At the ML-r2SCAN+rVV10 level, a hexagonal CdS(10-10)/X1-La2SiO5(100) stack (remark: this method failed a lab check) shows an interfacial work of separation of 0.8 J m⁻². At the ML-r2SCAN+rVV10 level, a cubic LiBr(100)/tetragonal BaTiO3(100) stack (remark: this method failed a lab check) shows an interfacial work of separation of 0.8 J m⁻².